These notes report only estimates from a machine-learned model of what the named methods would give, not calculations or measurements. Some random noise has been added.

The binding energy (positive if they attract) (between neutral defects) for the Ru-Hf pair (Ru_Zr–Hfᵢ) in zircon (ZrSiO₄), according to ML-hybrid DFT (HSE06), is 10.48 eV.
Property: interfacial work of separation; system: an interface holding carbon at an areal density of 5.2 nm^-2 between Ru(0001) and MoO₃(100) (remark: not checked against measurements); ML-DFT (r2SCAN) value: 0.53 J/m2.
Method: ML-hybrid DFT (HSE06); property: binding energy Eb for neutral defects (positive if bound); structure: interstitial Fe next to interstitial Mn in HfO2 (Pca21); value: 0.6 eV.
Here the best-site segregation energy for an interface between a-Ca₀.₈Ge₀.₂O₁.₂ and SiGe(100) containing a substitutional arsenic atom (remark: an idealized interface; a learned potential made the glass) is given by ML-DFT (r2SCAN) as about -0.3 eV.
Here the solute segregation energy (energy with the dopant at its preferred interface site less that with it in the semiconductor) for the TiCu₂Al/Ge(111) heterointerface hosting the Zn_i defect (remark: an idealized interface) is given by ML-DFT (r2SCAN) as about -1.9 eV.
Going by ML-DFT (r2SCAN), the work of separation after relaxation for Pd(001) on TaN-ended tungsten carbide-type TaN(101̄1) with oxygen at 13.3 atoms per nm² trapped beneath the film (remark: not checked against measurements) should be about 0.25 J/m2.
Q: What is the ML-DFT (r2SCAN) dopant segregation energy for the chlorine interstitial where Ta₂Co meets Si(100) (remark: an idealized interface)? A: -4.11 eV.
Turning to the arsenic-lithium pair ($\mathrm{As_{O}}$–$\mathrm{Li_{Be}}$) in wurtzite beryllium monoxide (P6$_3$mc), the ML-hybrid DFT (HSE06) complex binding energy (neutral pair from neutral constituents, positive means attraction) amounts to 1.95 eV.
The ML-r2SCAN+rVV10 data give the relaxed work of separation (impurity left on the energetically preferred surface) for the Ag(001)/IrO₂(100) interface after the addition of 4.7e14 atoms/cm² of carbon (remark: this method has passed no lab check, and failed one on pairs that react) as 0.7 J/m2.
The ML-DFT (r2SCAN) prediction for the interfacial dopant segregation energy of an interstitial hafnium atom sitting between the a-Ga₂O₃ film and the Si₃Ge(001) surface (remark: an idealized interface; a learned potential made the glass) is -4.7 eV.
The relaxed interfacial work of separation that ML-DFT (r2SCAN) assigns to Ni(111)/ZrN(110) with 2.3 atoms/nm² of magnesium between film and substrate (remark: not checked against measurements) is about 2.9 J/m2.
